Machine-learning estimates, not calculations

SiC (F-43m), N migration by the interstitial mechanism, 3C, charge -1; estimated r2SCAN; migration barrier 2.43 eV